Estimates, from a fitted model

Columns: ML-estimated index of refraction; ML-estimated band gap [eV]; ML-estimated Hill shear modulus [gigapascals]
Ba₃Ga₂H₁₂O₁₂ = 1.65, 5.06, 21.7
Nb0.4Ta0.6BO4 = 2.22, 4.51, 155
BaF₃H₄N = 1.48, 7.78, 16.0
F₂Ge₃Mg₇O₁₂ = 1.67, 6.27, 68
B₂HfO₆Sr = 1.77, 6.29, 53
Br₄Cu₂Hg = 2.18, 2.19, 8.8
Ca4Ti6Ge3S3O19 = 2.25, 2.49, 49.7
Fe₂Na₂S₆Si = 2.24, 1.70, 13.5
Nd4S2.7O0.3N2 = 2.62, 2.00, 38.2
Ca₁.₀₃Mn₀.₈₄Cd₀.₀₀₅₈Mg₀.₁₀₉₂Fe₀.₀₁₅C₂O₆ (R3̄) = 1.69, 4.44, 41.5
Ca₂Ge₂O₉Tb₂ = 1.83, 5.02, 54